# A fitted model's guesses (not calculations)

With ML-DFT (r2SCAN), we obtain for Mg8Ga5Sc (I-4) a lowest plasma frequency of 3.8 eV.
Calculations on Al7Cu3Ir3O21 (P3) with ML-r2SCAN+U yield a lowest plasma frequency of 0.4 eV.